- 1L-WSe$_2$ on a PtTe electrode: ML-r2SCAN+rVV10 with HSE06 band edges (remark: this method failed a lab check) Schottky barrier Φ$_n$ 1.25 eV
- K2(OH)Cl (P21/m), (100) surface, from the bulk band edges: ML-DFT (r2SCAN) VBM depth below vacuum 5.08 eV